orthorhombic W9S16 (Cmcm)
functional: ML-r2SCAN+rVV10
CBM effective mass: 1.3 m_e

tetragonal KAuH3 (I4/mmm)
functional: ML-DFT (r2SCAN)
electronic contribution to the dielectric constant from r2SCAN: 5.6

monoclinic RbSrNb2O6F (Cm)
functional: ML-DFT (r2SCAN)
remark: without LO-TO splitting
highest-frequency Γ mode without LO–TO splitting: 903 cm⁻¹

Tb3Si2S8I (C2/c), (110) surface, from the bulk band edges
functional: ML-hybrid DFT (HSE06)
remark: 4f levels left out
ionization potential: 7.2 eV

Cs2HfO3 (P-3), (0001) surface
functional: ML-r2SCAN+rVV10
ionization potential: 3.7 eV

rhombohedral RbErS2 (10-14) deposited on tetragonal SrCu2O2 (100)
functional: ML-r2SCAN+rVV10 with HSE06 band edges
remark: 4f levels left out
valence band discontinuity ΔE_v (positive if higher in RbErS2): -0.2 eV

non-crystalline Ti17.9B11.3Al7.3O63.6
functional: ML-DFT (r2SCAN)
remark: a learned potential made the glass
static dielectric constant: 14

triclinic Si(AsO4)(OH) (P-1)
functional: ML-DFT (r2SCAN)
CBM effective mass: 0.5 m_e

rhombohedral KPrS2 (0001) deposited on orthorhombic GeSe (100), lattice match 2
functional: ML-r2SCAN+rVV10 with HSE06 band edges
remark: 4f levels left out
valence band discontinuity ΔE_v (positive if higher in KPrS2): 0.8 eV

orthorhombic BaPd (010)/cubic CaO (100)
functional: ML-r2SCAN+rVV10 with HSE06 band edges
remark: this method failed a lab check
Schottky barrier height for electrons: 1.5 eV

tetragonal Y2Mn2O5 (I4/mmm)
functional: ML-hybrid DFT (HSE06)
predicted energy gap: 1.9 eV

tetragonal strontium tungsten oxide (I4_1/a)
functional: ML-DFT (r2SCAN)
remark: without LO-TO splitting
highest-frequency Γ mode without LO–TO splitting: 932 cm⁻¹